{"compound": "InAlP2", "space_group": "No. 115", "system": "migration of the Al interstitial, ion charge: 3, path: the easiest", "method": "ML-HSE06 on a learned potential's paths", "diffusion energy barrier [eV]": 1.63}